Machine-learning estimates, not calculations

Calculations on I4/mmm Bi2O2Se(103) on P63/mmc CaIn2P2(10-10) with ML-r2SCAN+rVV10 yield an ideal work of separation (W_sep) of 0.69 J m⁻². Calculations on TaRu(101) (P4/mmm) grown on TaB(010) (Cmcm) with ML-r2SCAN+rVV10 yield an ideal work of separation (W_sep) of 5.47 J m⁻². With ML-r2SCAN+rVV10, we obtain for Pm-3m TbHg(110) on Cmcm ScGe2(010) an ideal work of separation (W_sep) of 2.21 J m⁻². Calculations on Ir(001)/RuO₂(101) with ML-r2SCAN+rVV10 (remark: this method has passed no lab check, and failed one on pairs that react) yield a separation work of 3.1 J m⁻². With ML-r2SCAN+rVV10, we obtain for Nb₃Al₂C(100) (P4₁32) grown on HfN(100) (Fm-3m) an ideal work of separation (W_sep) of 3.43 J m⁻². With ML-r2SCAN+rVV10, we obtain for Ca₃BiN(100) (Pm-3m) grown on ThO₂(111) (Fm-3m) an ideal work of separation (W_sep) of 0.97 J m⁻². With ML-r2SCAN+rVV10, we obtain for Pt(110) (Fm-3m) grown on W(110) (Pm-3n) an ideal work of separation (W_sep) of 6.01 J m⁻². With ML-r2SCAN+rVV10, we obtain for YP(100) (Fm-3m) grown on Al₂O₃(100) (C2/m) (remark: this method failed a lab check: work of separation) an ideal work of separation (W_sep) of 0.47 J m⁻². Calculations on PtSn₂(110) (Fm-3m) grown on Ni₃C(01-12) (R-3c) with ML-r2SCAN+rVV10 yield an ideal work of separation (W_sep) of 2.93 J m⁻². Calculations on RbSmSe₂(0001) (R-3m) grown on Y₃TaO₇(110) (C222₁) with ML-r2SCAN+rVV10 yield an ideal work of separation (W_sep) of 0.38 J m⁻². With ML-r2SCAN+rVV10, we obtain for ScSi(010) (Cmcm) grown on SmSF(001) (P4/nmm) (remark: this method failed a lab check: work of separation) an ideal work of separation (W_sep) of 1.38 J m⁻². With ML-r2SCAN+rVV10, we obtain for BaPdS₂(110) (Cmcm) grown on MgCl₂(0001) (P-3m1) an ideal work of separation (W_sep) of 0.23 J m⁻². With ML-r2SCAN+rVV10, we obtain for YOF(0001) (R-3m) grown on AgScSe₂(10-10) (P-3m1) an ideal work of separation (W_sep) of 0.8 J m⁻². Calculations on FeNi₃(111) (Pm-3m) grown on TiGe₂(001) (Fddd) with ML-r2SCAN+rVV10 yield an ideal work of separation (W_sep) of 3.86 J m⁻². With ML-r2SCAN+rVV10, we obtain for GaP(110) (F-43m) grown on NiF₂(100) (P4₂/mnm) an ideal work of separation (W_sep) of 0.41 J m⁻². Calculations on BaS(100) (Fm-3m) grown on ZnSb₂O₆(100) (P4₂/mnm) with ML-r2SCAN+rVV10 yield an ideal work of separation (W_sep) of 0.97 J m⁻². Calculations on Hf(0001)/MgTiO₃(10−14) with ML-r2SCAN+rVV10 (remark: this method failed a lab check: a work of adhesion's change between two substrates) yield a separation work of 2.16 J m⁻². With ML-r2SCAN+rVV10, we obtain for Nb₃Se₄(10-10) (P6₃/m) grown on LaSn₃(100) (Pm-3m) an ideal work of separation (W_sep) of 1.42 J m⁻². With ML-r2SCAN+rVV10, we obtain for Ca₄Bi₂O(001) (I4/mmm) grown on CaO(100) (Fm-3m) an ideal work of separation (W_sep) of 0.72 J m⁻². With ML-r2SCAN+rVV10, we obtain for W(100) (Im-3m) grown on CuCl(110) (F-43m) (remark: this method failed a lab check: work of separation) an ideal work of separation (W_sep) of 2.53 J m⁻². Calculations on Bi₂GeTe₄(0001) (R-3m) grown on Bi₂O₂Se(103) (I4/mmm) with ML-r2SCAN+rVV10 yield an ideal work of separation (W_sep) of 0.35 J m⁻². Calculations on V(100) (Im-3m) grown on Co₂Al₉(001) (P2₁/c) with ML-r2SCAN+rVV10 yield an ideal work of separation (W_sep) of 4.42 J m⁻². Calculations on P-62m Pd2Si(10-10) on F-43m GaN(110) with ML-r2SCAN+rVV10 (remark: this method failed a lab check: work of separation) yield an ideal work of separation (W_sep) of 2.28 J m⁻². Calculations on Nb(100) (Im-3m) grown on NiSi₃P₄(100) (I-42m) with ML-r2SCAN+rVV10 (remark: this method failed a lab check: work of separation) yield an ideal work of separation (W_sep) of 4.21 J m⁻².